{"compound": "amorphous Ti0.44Sc0.32Hf0.24Ox", "method": "ML-r²SCAN+rVV10", "remark": "a learned potential made the glass", "formation energy E_f [eV per atom]": -3.58}
{"compound": "amorphous Ti0.56In0.44Ox", "method": "ML-DFT-r2SCAN", "remark": "a learned potential made the glass", "dielectric constant κ (static)": 23.6}